Surrogate-model predictions

Pm-3m NiAl (110)/R3m NiS (02-21) by ML-r²SCAN+rVV10 → work of separation 1.8 J/m²
P2_1/m Ir4Si5 (100)/F-43m SiC (111)A by ML-r²SCAN+rVV10 (remark: this method failed a lab check: work of separation) → work of separation 3.4 J/m²
I4/mcm W2B (101)/Fd-3m YIr2 (110) by ML-r²SCAN+rVV10 → work of separation 6.1 J/m²
I-4 Zr3Te(100) on Fdd2 Sr3P4(110) by ML-r²SCAN+rVV10 (remark: this method failed a lab check: work of separation) → work of separation 2 J/m²
Cd(0001) on ZrN(110) (rock salt structure) by ML-r²SCAN+rVV10 (remark: this method has passed no lab check, and failed one on pairs that react) → work of separation 2 J/m²
Cmc2_1 Rb2Se3 (010)/P-43m Cu3NbS4 (110) by ML-r²SCAN+rVV10 → work of separation 0.7 J/m²
Fm-3m ErAs(100) on Cmcm Y3Ge4(001) by ML-r²SCAN+rVV10 → work of separation 1.3 J/m²
Pm-3m TaIr3 (110)/F-43m GaP (100) by ML-r²SCAN+rVV10 (remark: this method failed a lab check: work of separation) → work of separation 3.7 J/m²
P63/mmc Mg(10-10) on F-43m ZnS(100) by ML-r²SCAN+rVV10 (remark: this method failed a lab check: work of separation) → work of separation 1.1 J/m²
Pm-3m LaPb3(100) on Pm-3m RbGeI3(110) by ML-r²SCAN+rVV10 (remark: this method failed a lab check: work of separation) → work of separation 0.6 J/m²
I4/mcm TiSb2(110) on I4/mmm TiAl3(101) by ML-r²SCAN+rVV10 → work of separation 2.4 J/m²
P-4m2 AlInAs2 (100) [zincblende (110)]/P2_1/c HfO2 (111) by ML-r²SCAN+rVV10 → work of separation 1.3 J/m²
Fm-3m NiSi2 (111)/Fm-3m Fe3Si (111) by ML-r²SCAN+rVV10 → work of separation 5.2 J/m²
Cmcm NiB (110)/Fm-3m ScSe (100) by ML-r²SCAN+rVV10 → work of separation 2.6 J/m²
P-6m2 WC (10-10)/P4/mbm Hf3Si2 (100) by ML-r²SCAN+rVV10 → work of separation 4.3 J/m²
P-3m1 Ti2O (01-11)/Fm-3m Rh2P (100) by ML-r²SCAN+rVV10 → work of separation 4.6 J/m²